ML-r2SCAN+rVV10 predicts that h-BN monolayer supported on Bi(011̄2) has an ideal work of separation (unrelaxed) of 0.3 J m⁻². ML-r2SCAN+rVV10 gives monolayer PbI2 on Re(0001) an ideal work of separation (unrelaxed) of 0.7 J m⁻². ML-r2SCAN+rVV10 predicts that phosphorene monolayer supported on ZrSiSe has an ideal work of separation (unrelaxed) of 0.3 J m⁻². ML-r2SCAN+rVV10 gives InSe monolayer supported on MoSi₂(110) an ideal work of separation (unrelaxed) of 0.8 J m⁻². ML-r2SCAN+rVV10 predicts that MoSi₂N₄ monolayer supported on Td-WTe₂ has an ideal work of separation (unrelaxed) of 0.3 J m⁻². ML-r2SCAN+rVV10 gives PdS₂ monolayer supported on Sb(011̄2) an ideal work of separation (unrelaxed) of 0.4 J m⁻². ML-r2SCAN+rVV10 predicts that PtSe₂ monolayer supported on Sn(101) has an ideal work of separation (unrelaxed) of 0.5 J m⁻². ML-r2SCAN+rVV10 gives SnS monolayer supported on NbSe₂ an ideal work of separation (unrelaxed) of 0.4 J m⁻². ML-r2SCAN+rVV10 predicts that WSSe monolayer (S side down) supported on TiTe₂ has an ideal work of separation (unrelaxed) of 0.3 J m⁻². ML-r2SCAN+rVV10 predicts that WSi₂N₄ monolayer supported on TiS₂ has an ideal work of separation (unrelaxed) of 0.3 J m⁻². ML-r2SCAN+rVV10 predicts that monolayer GaTe on AuAl2(111) has an ideal work of separation (unrelaxed) of 0.4 J m⁻². ML-r2SCAN+rVV10 gives monolayer PtS2 on Sc(0001) an ideal work of separation (unrelaxed) of 5.4 J m⁻². ML-r2SCAN+rVV10 predicts that monolayer GeS on AuIn2(111) has an ideal work of separation (unrelaxed) of 0.6 J m⁻². ML-r2SCAN+rVV10 gives ZrS₃ monolayer supported on W(100) an ideal work of separation (unrelaxed) of 5.9 J m⁻². ML-r2SCAN+rVV10 predicts that InSe monolayer supported on ZrTe₂ has an ideal work of separation (unrelaxed) of 0.3 J m⁻². ML-r2SCAN+rVV10 predicts that monolayer PbI2 on AuAl2(111) has an ideal work of separation (unrelaxed) of 0.3 J m⁻². ML-r2SCAN+rVV10 predicts that monolayer HfS2 on Mg(10-10) has an ideal work of separation (unrelaxed) of 0.8 J m⁻². ML-r2SCAN+rVV10 gives MoSSe monolayer (S side down) supported on PtTe an ideal work of separation (unrelaxed) of 0.3 J m⁻². ML-r2SCAN+rVV10 predicts that PtTe₂ monolayer supported on Zr(0001) has an ideal work of separation (unrelaxed) of 2.2 J m⁻². ML-r2SCAN+rVV10 predicts that α-In₂Se₃ monolayer (tetrahedral In down) supported on ZrC(100) has an ideal work of separation (unrelaxed) of 0.4 J m⁻². ML-r2SCAN+rVV10 gives MoSSe monolayer (Se side down) supported on Au(111) an ideal work of separation (unrelaxed) of 0.6 J m⁻². ML-r2SCAN+rVV10 predicts that monolayer ZrS2 on ZrSiTe has an ideal work of separation (unrelaxed) of 0.3 J m⁻². ML-r2SCAN+rVV10 gives PbI₂ monolayer supported on Zr(0001) an ideal work of separation (unrelaxed) of 2.9 J m⁻². ML-r2SCAN+rVV10 gives ZrNCl monolayer supported on PtTe an ideal work of separation (unrelaxed) of 0.2 J m⁻².